Within ML-HSE06, the (11-2) facet of Li2O3Ta in Pc (from the bulk band edges) is found to have a valence band maximum below the vacuum level of 3.26 eV.

The (10-11) facet of ClLaS in P63/mmc (from the bulk band edges) was studied in ML-r²SCAN, where its valence band maximum below the vacuum level equals 6.56 eV.